Surrogate-model predictions

Compound & Space group & System & Functional & Result \\
\hline
4H-carborundum & - & $\mathrm{Zn_{Si}}$-$\mathrm{P_{C}}$ pair & estimated HSE06 & pairing energy (isolated defects minus complex) for E$_F$ at midgap 1.32 eV \\
monoclinic hafnium dioxide & P2$_1$/c & $\mathrm{O_{i}}$-$\mathrm{Y_{Hf}}$ pair & ML-predicted HSE06 & pairing energy (isolated defects minus complex) for $\mathrm{Y_{Hf}}$ (q = -1) + $\mathrm{O_{i}}$ (q = +2) -> ($\mathrm{Y_{Hf}}$-$\mathrm{O_{i}}$) (q = +1) 0.94 eV \\
alpha-Al2O3 & R-3c & Li on Al's site next to Zn on Al's site & ML-predicted HSE06 & pairing energy (isolated defects minus complex) for E$_F$ at the VBM -0.14 eV \\